Machine-learning estimates, not calculations

Compound & Theory & Work of separation [J/m²] \\
\hline
cubic ZrIr$_3$(100)/monoclinic MoO$_2$(010) stack & ML-estimated r²SCAN+rVV10 & 2.75 \\
TiSi$_2$(001) (Fddd)/tetragonal TiAlN$_2$(001) [rock salt (100)] stack & ML-estimated r²SCAN+rVV10 & 2.53 \\
body-centered tetragonal In(110)/cubic Ni$_3$Ge(110) stack & ML-estimated r²SCAN+rVV10 & 3.29 \\
WC-type ZrTe(10$\bar{1}$0)/cubic LaPt$_2$(110) stack & ML-estimated r²SCAN+rVV10 & 1.35 \\
rosiaite-type PbSb$_2$O$_6$(10$\bar{1}$2)/cubic ZnS(100) stack & ML-estimated r²SCAN+rVV10 & 1.63 \\
rock-salt InTe(100)/cubic LaS(100) stack & ML-estimated r²SCAN+rVV10 & 1.21 \\
monoclinic Ni$_3$Sn$_4$(001)/orthorhombic FeB(210) stack & ML-estimated r²SCAN+rVV10 & 2.52 \\
A15 Nb$_3$Au(110)/tetragonal NbAs(001) stack & ML-estimated r²SCAN+rVV10 & 4.53 \\